# Output of a DFT surrogate (not simulated directly)

Q: What does ML-r²SCAN give for LaCa₃Ge₄ in P4/mmm?
A: The CIELAB lightness is 73.8.

Task: estimate the ML-r²SCAN result for MgSc3CoIr in Pc.
Answer: CIELAB lightness 76.1

Task: estimate the ML-r²SCAN result for PtMgCe in P-62m.
Answer: CIELAB lightness 80.0

Q: What does ML-r²SCAN give for Bi₂Ni₃Ba in C2/m?
A: The CIELAB lightness is 70.8.

Q: What does ML-r²SCAN give for Hf₂Rb₆O₃N in C2/m?
A: The CIELAB lightness is 47.0.

Q: What does ML-r²SCAN give for Sc2RhNiC in P4/mmm?
A: The CIELAB lightness is 75.0.

Q: What does ML-r²SCAN give for La5CO4 in I4/m?
A: The CIELAB lightness is 57.1.

Q: What does ML-r²SCAN give for Ga₃NbHf₄ in P4/mmm?
A: The CIELAB lightness is 79.1.

Task: estimate the ML-r²SCAN result for Pd₃InAs₂ in P-43n.
Answer: CIELAB lightness 80.3

Task: estimate the ML-r²SCAN result for Bi₂Ag₉Mn in R-3m.
Answer: CIELAB lightness 85.6

Q: What does ML-r²SCAN give for Rh₃PuB₂ in P6/mmm?
A: The CIELAB lightness is 77.9.

Task: estimate the ML-r²SCAN result for YNb3Ga2C2 in Cccm.
Answer: CIELAB lightness 76.2

Q: What does ML-r²SCAN give for ZnAg₁₁Ca in C2/m?
A: The CIELAB lightness is 94.6.

Task: estimate the ML-r²SCAN result for Sc3InS in Pm-3m.
Answer: CIELAB lightness 78.4

Task: estimate the ML-r2SCAN+rVV10 result for InBa₂GeAs in P2₁/m.
Answer: CIELAB lightness 66.5

Task: estimate the ML-r²SCAN result for Ir₆Ag₂MgLa₅ in P2/m.
Answer: CIELAB lightness 77.9

Task: estimate the ML-r²SCAN result for Zn₅RhZr₆ in Immm.
Answer: CIELAB lightness 79.2

Task: estimate the ML-r²SCAN result for Cu3Sb in Fm-3m.
Answer: CIELAB lightness 86.9

Q: What does ML-r²SCAN give for Co₄PtB₂ in Cmmm?
A: The CIELAB lightness is 81.1.

Task: estimate the ML-r²SCAN result for AuPt₂Sc₆ in P-3m1.
Answer: CIELAB lightness 76.1

Task: estimate the ML-r2SCAN+rVV10 result for RuCrSb₆ in C2/m.
Answer: CIELAB lightness 75.8

Q: What does ML-r²SCAN give for La12Ga4CuAs3 in R-3c?
A: The CIELAB lightness is 76.2.

Q: What does ML-r²SCAN give for BiGa₅Mg₆ in Immm?
A: The CIELAB lightness is 87.4.

Q: What does ML-r2SCAN+rVV10 give for ZnSnPdBa in Cmcm?
A: The CIELAB lightness is 75.6.